Output of a DFT surrogate for possibly hypothetical materials.

H-terminated diamond(100) contacted by VIr<sub>3</sub>
functional: ML-r2SCAN
energy per unit interface area: 3.01 J m-2

Sr<sub>3</sub>Mn<sub>2</sub>TiO<sub>9</sub> (space group P-3m1, no. 164)
functional: ML-r2SCAN
formation energy per atom: -2.89 eV atom⁻¹